Estimates, from a fitted model

compound | ML-estimated θ_D [kelvin]
TeCl2, 148
InV (#221), 330
F2, 157
Li2SnGeSe4, 221
Mn2ZrGe2, 412
Ir4Cu3MgO12, 389
ZrMn4Sb2Te11, 178
Ce3Ag0.81GeS6.3Ba0.7, 273
SrSc2Te4, 211
Ca12Ge6Pd6F19, 341
EuGe2Pd5, 222
Nb0.09Mo0.91, 440
Mn2.05Cu0.1Ir5B2, 299
ScNb3S6, 410
PbCuO2, 238
BrGaMn2Na4O8 (#62), 405